Approximate values from a learned model (not calculations):

We ran ML-r²SCAN on Hf2Ga3CuSb12Au3 [#156] and found that its states at Fermi level is 0.29 per eV per atom.